These calculated values have been blurred a little, so none is exact

- HfZrO4 (Pc), Al occupying one Hf site immediately neighbouring Ta substituting for Hf, an ordered alloy: approximate HSE06 (remark: some electrons of Al_Hf–Ta_Hf(-5) may be the host's own; Al_Hf–Ta_Hf(-5) may not be converged; some electrons of Ta_Hf(-4) may be the host's own) binding energy at E_F = the conduction band's bottom -0.26 eV
- silicon, complex of bismuth replacing a silicon atom and tellurium replacing a silicon atom: approximate HSE06 binding energy for all-neutral constituents 0.42 eV
- alpha-Al2O3, Ca_Al-Zn_Al complex: approximate HSE06 complex binding energy, Ca_Al(0) + Zn_Al(0) → Ca_Al–Zn_Al(0) 1.07 eV
- monoclinic HfO2 (P21/c), complex of a Nb_Hf substitution and an O_i interstitial: approximate HSE06 (remark: the host may rearrange around Nb_Hf–O_i(-3)) pair binding energy (Nb_Hf(-1) + O_i(-2) → Nb_Hf–O_i(-3)) 0.06 eV
- α-quartz SiO2 (P3221), Al atom occupying a Si site next to substitutional S on the O sublattice: approximate HSE06 (remark: Al_Si–S_O(+3) may not be converged; S_O(+2) may not be converged; the host may rearrange around S_O(+2)) energy lowering upon pairing, Al_Si(+1) + S_O(+2) → Al_Si–S_O(+3) 3.89 eV
- 4H-SiC, B in place of one C atom paired with a P_Si substitution: approximate HSE06 binding energy of the neutral pair 3.64 eV
- h-BN (P63/mmc), Al in place of one B atom paired with a Be atom occupying a B site: approximate HSE06 energy gain upon Al_B(0) + Be_B(0) → Al_B–Be_B(0) 0.71 eV
- InGaZnO4 (P2/m), V_In-H_i pair, an ordered alloy: approximate HSE06 binding energy for E_F pinned at the conduction band's bottom 2.62 eV
- 2H-AlN, Y occupying one Al site and the V_N defect side by side: approximate HSE06 binding energy (positive if they attract) (Fermi level at the valence band's top) 0.94 eV
- cubic GaAs, beryllium atom occupying a gallium site paired with silicon at an arsenic site: approximate HSE06 binding energy (positive if they attract) (Be_Ga(-1) + Si_As(-1) + h⁺ → Be_Ga–Si_As(-1)) -0.18 eV
- wurtzite GaN (P63mc), Mn on Ga's site next to interstitial N: approximate HSE06 binding energy (attraction positive) for Mn_Ga(0) + N_i(+1) → Mn_Ga–N_i(+1) 1.05 eV